Please note that all values here are machine-learned estimates of the indicated method's results, not actual calculations or measurements. Some random noise has been added.

For reference, the ML-estimated HSE06 binding energy for Te occupying one As site as a nearest neighbour of the Cl_i defect in AlAs (F-43m) (remark: all defects neutral) is about 1.48 eV.
According to ML-estimated r2SCAN, the dopant segregation energy (best interface site relative to the semiconductor interior, negative if the interface is preferred) for an interface between ScCu and Si(001) containing In on the Si sublattice (remark: an idealized interface) equals about -1.25 eV.
The ML-estimated HSE06 functional places the pair binding energy for an extra Zr atom on the monolayer immediately neighbouring a single Zn adatom in monolayer MoSe2 (remark: all defects neutral) at 0.7 eV.
The ML-estimated HSE06 number for the pair binding energy of α-quartz SiO2 with one Cu atom in an interstitial position sitting right next to C substituting for O (remark: all defects neutral) is 4.81 eV.
With ML-estimated HSE06, the pairing energy (isolated neutral defects minus neutral pair, positive if bound) for vanadium substituting for Sc next to Mn on the Sc sublattice in bixbyite Sc2O3 is about 0.7 eV.
